ML estimates:

| Crystal | Space group | System | Theory | Formation energy [eV] |
|---|---|---|---|---|
| YSn2 | Cmcm | neutral Sn vacancy (V_Sn), Sn-rich | ML-r²SCAN | 1.29 |
| CuAuBe4 | F-43m | neutral Be vacancy (V_Be), Be-rich | ML-r²SCAN | 1.05 |
| post-perovskite CaRhO3 | - | neutral Ca vacancy (V_Ca), Ca-rich | ML-r²SCAN | 7.76 |
| LiCaZn3Al4 | P4/mmm | neutral Zn vacancy (V_Zn), Zn-rich | ML-r²SCAN | 0.84 |
| CaHf3N4 | Cmmm | neutral N vacancy (V_N), N-rich | ML-r²SCAN | 4.12 |
| Mg2SnTiO6 | P2_1/c | neutral O vacancy (V_O), O-rich | ML-PBE0 | 4.48 |
| C10H14Cl4HgN4 | C2/c | neutral C vacancy, C-rich | ML-r²SCAN+rVV10 | 0.33 |
| BaFeO3 | Pm-3m | neutral Fe vacancy (V_Fe), Fe-rich | ML-r²SCAN+U | 5.80 |
| CaPbZnTiO6 | R3 | neutral O vacancy (V_O), O-rich | ML-r²SCAN | 1.98 |
| CoMnRh4S8 | F-43m | neutral Mn vacancy (V_Mn), Mn-rich | ML-r²SCAN | 2.70 |
| NaTiInGaTe4 | I-4 | neutral Te vacancy (V_Te), Te-rich | ML-r²SCAN+rVV10 | 2.35 |
| NaCa5Al4Si5O20(AsO4) | I-4c2 | neutral O vacancy (V_O), O-rich | ML-r²SCAN+U | 2.55 |